Surrogate-model predictions

3C-GaP, hafnium atom occupying a gallium lattice site next to an aluminum atom occupying a gallium lattice site by ML-estimated hybrid DFT (HSE06) => binding energy (Al(Ga)× + Hf(Ga)• → (Al(Ga)–Hf(Ga))•, isolated defects minus complex) 0.01 eV
TaN (P-6m2, hexagonal), vacancy-assisted diffusion of substitutional yttrium on tantalum sites, WC-type by ML-DFT (r2SCAN) => migration barrier 4 eV
InGaZnO4 (P2/m, monoclinic), silicon atom occupying a zinc lattice site next to an antimony atom occupying a gallium lattice site, ordered alloy by ML-predicted hybrid DFT (HSE06) => binding energy (neutral defects, isolated defects minus complex) -0.76 eV
Si-I, fluorine in an interstitial position next to a substitutional palladium atom by surrogate hybrid DFT (HSE06) => binding energy (Pd(Si)× + F(i)• → (Pd(Si)–F(i))•, isolated defects minus complex) 0.81 eV
4H-SiC (P63mc, hexagonal), chromium in an interstitial position next to a nitrogen atom occupying a carbon lattice site by surrogate hybrid DFT (HSE06) (remark: shallow levels aren't counted) => (3+/2+) defect level above the top of the valence band 0.36 eV
ZB GaAs, arsenic-site vacancy next to a zirconium atom occupying a gallium lattice site by ML-estimated hybrid DFT (HSE06) => binding energy (Fermi level at the valence band maximum, isolated defects minus complex) 0.05 eV
wurtzite ZnO, nitrogen in an interstitial position next to a copper atom occupying a zinc lattice site by ML-hybrid DFT (HSE06) (remark: shallow levels aren't counted) => (2+/+) defect level above the top of the valence band 0.57 eV
α-quartz SiO2 (P3221, trigonal), scandium atom occupying a silicon lattice site next to a potassium atom occupying a silicon lattice site by ML-predicted hybrid DFT (HSE06) => binding energy (K(Si)′′ + Sc(Si)′ → (K(Si)–Sc(Si))′′′, isolated defects minus complex) -0.57 eV
hexagonal GaN, yttrium atom occupying a gallium lattice site next to a strontium atom occupying a gallium lattice site by ML-predicted hybrid DFT (HSE06) (remark: shallow levels aren't counted) => (0/-) defect level above the top of the valence band 0.71 eV
Si3N4 (P63/m), Sn migration by the interstitial mechanism, β-phase, charge +1 by surrogate DFT (r2SCAN) => migration barrier 0.19 eV
α-Al2O3 (R-3c, rhombohedral), carbon in an interstitial position next to a magnesium atom occupying an aluminum lattice site by ML-predicted hybrid DFT (HSE06) (remark: shallow levels aren't counted) => (+/0) defect level above the top of the valence band 2.93 eV
m-ZrO2, potassium in an interstitial position next to an yttrium atom occupying a zirconium lattice site by surrogate hybrid DFT (HSE06) => binding energy (Fermi level in the middle of the gap, isolated defects minus complex) 0.33 eV
2H-WSe2 (P63/mmc), Ba on W's site next to Re on W's site by surrogate hybrid DFT (HSE06) (remark: shallow levels aren't counted) => (0/-) defect level above the top of the valence band 0.51 eV
diamond (C), chlorine in an interstitial position next to a native carbon interstitial by ML-estimated hybrid DFT (HSE06) => binding energy (C(i)× + Cl(i)• → (C(i)–Cl(i))•, isolated defects minus complex) 3.74 eV
rutile GeO2 (P42/mnm), Mn on Ge's site next to Si on O's site by ML-estimated hybrid DFT (HSE06) (remark: shallow levels aren't counted) => (5+/3+) defect level above the top of the valence band 1.44 eV
wurtzite AlN, nitrogen antisite on the aluminum site next to a nitrogen antisite on the aluminum site by ML-predicted hybrid DFT (HSE06) (remark: shallow levels aren't counted) => (-/2-) defect level above the top of the valence band 3.35 eV
zinc-blende ZnSe, sodium in an interstitial position next to manganese in an interstitial position by surrogate hybrid DFT (HSE06) => binding energy (Mn(i)′ + Na(i)• → (Mn(i)–Na(i))×, isolated defects minus complex) 0.57 eV
sinoite (Si2N2O), tin atom occupying a silicon lattice site next to a lithium atom occupying a silicon lattice site by ML-hybrid DFT (HSE06) => binding energy (Li(Si)• + Sn(Si)× → (Li(Si)–Sn(Si))•, isolated defects minus complex) 0.67 eV
m-HfO2, hydrogen in an interstitial position next to a tellurium atom occupying an oxygen lattice site by ML-predicted hybrid DFT (HSE06) => binding energy (neutral defects, isolated defects minus complex) 0.61 eV
HfSiO4 (I41/amd, tetragonal), yttrium atom occupying a hafnium lattice site next to a scandium atom occupying a silicon lattice site by ML-hybrid DFT (HSE06) => binding energy (neutral defects, isolated defects minus complex) 0.57 eV
anatase (TiO2), copper atom occupying a titanium lattice site next to an aluminum atom occupying a titanium lattice site by surrogate hybrid DFT (HSE06) (remark: shallow levels aren't counted) => (+/0) defect level above the top of the valence band 0.63 eV
cubic In2O3, tungsten atom occupying an indium lattice site next to an iodine atom occupying an oxygen lattice site by estimated hybrid DFT (HSE06) => binding energy (I(O)• + W(In)••• + 2 e⁻ → (I(O)–W(In))••, isolated defects minus complex) -0.48 eV
BAs (F-43m, cubic), vacancy-assisted diffusion of substitutional lanthanum on boron sites, zinc-blende, charge state +1 by ML-estimated hybrid DFT (HSE06) => migration barrier 4.44 eV
beta-Ga2O3, tungsten atom occupying a gallium lattice site next to a fluorine atom occupying an oxygen lattice site by ML-hybrid DFT (HSE06) (remark: shallow levels aren't counted) => (2+/+) defect level above the top of the valence band 2.98 eV
InP (F-43m), H migration by the interstitial mechanism, zinc-blende, charge -1 by ML-estimated DFT (r2SCAN) => migration barrier 1.17 eV
CuAu-I ordered InGaAs2 (P-4m2), vacancy of In next to interstitial vanadium (V, which isn't a vacancy), an ordered alloy by ML-hybrid DFT (HSE06) => binding energy (V(In)′ + vanadium(i)•• → (V(In)–vanadium(i))•, isolated defects minus complex) 2.44 eV
ordered Hf0.5Zr0.5O2 (Pc, monoclinic), indium atom occupying a hafnium lattice site next to a copper atom occupying a zirconium lattice site, ordered alloy by estimated hybrid DFT (HSE06) => binding energy (Cu(Zr)′′ + In(Hf)′ → (Cu(Zr)–In(Hf))′′′, isolated defects minus complex) -0.05 eV
diamond-cubic Ge, chromium in an interstitial position next to a substitutional tellurium atom by surrogate hybrid DFT (HSE06) (remark: shallow levels aren't counted) => (2+/+) defect level above the top of the valence band 0.61 eV
2H-MoS2, copper in an interstitial position next to a rhenium atom occupying a molybdenum lattice site by estimated hybrid DFT (HSE06) => binding energy (Re(Mo)× + Cu(i)× → (Re(Mo)–Cu(i))×, isolated defects minus complex) 0.47 eV
zinc-blende CdTe (F-43m, cubic), tellurium-site vacancy next to an oxygen atom occupying a tellurium lattice site by ML-predicted hybrid DFT (HSE06) (remark: shallow levels aren't counted) => (2+/0) defect level above the top of the valence band 1.07 eV
cubic ZnS, zirconium atom occupying a zinc lattice site next to a silver atom occupying a zinc lattice site by ML-predicted hybrid DFT (HSE06) (remark: shallow levels aren't counted) => (0/-) defect level below the bottom of the conduction band 0.69 eV
LiTaO3 (R3c, rhombohedral), diffusion of interstitial gallium, rhombohedral, charge state +1 by ML-predicted hybrid DFT (HSE06) => migration barrier 1.05 eV